Estimated by a model fitted to DFT

- cubic GaP, Na on Ga's site next to interstitial C: ML-estimated HSE06 (remark: shallow levels aren't counted) distance of the -1/-2 level below the conduction band 0.82 eV
- monoclinic HfO2, interstitial chromium beside copper at a hafnium site: ML-HSE06 (remark: shallow levels aren't counted) ε(-2/-3) measured down from the conduction band edge 1.01 eV
- 4H-SiC, nickel atom at an interstitial site beside oxygen replacing a carbon atom: estimated HSE06 (remark: shallow levels aren't counted) charge transition level (0/-1) below the conduction band minimum 0.21 eV
- zircon-type HfSiO4, C_O-P_Si complex: estimated HSE06 (remark: shallow levels aren't counted) transition level below conduction band (+7/+5) 6.08 eV
- silicon, extra O atom between lattice sites and substitutional Be on the Si site on neighbouring sites: surrogate HSE06 (remark: shallow levels aren't counted) transition level below conduction band (-1/-2) 0.8 eV
- α-Al2O3, Ga on the Al site beside a Fe atom occupying an Al site: ML-estimated HSE06 (remark: shallow levels aren't counted) transition level below conduction band (0/-1) 3.87 eV
- zinc-blende GaAs, Te_As-C_i complex: surrogate HSE06 (remark: shallow levels aren't counted) transition level below conduction band (0/-1) 0.06 eV
- HfZrO4 (Pc), complex of substitutional scandium on the zirconium sublattice and a missing oxygen atom, an ordered alloy: ML-HSE06 (remark: shallow levels aren't counted) ε(+1/0) measured down from the conduction band edge 1.53 eV